Estimates for ideal, clean interfaces

ML-predicted r²SCAN+rVV10 run on Cmcm Zr3AlN(021) on Fm-3m Cu(111) finished: work of separation per unit area = 3.54 J m-2